# Output of a DFT surrogate (not first-principles results)

Bi2W2O9 [P2_1/c, no. 14] by ML-HSE06 → estimated bandgap 3.67 eV
Mo3Te5 [C2/m, no. 12] by ML-r2SCAN+rVV10 → ω_p 1.18 eV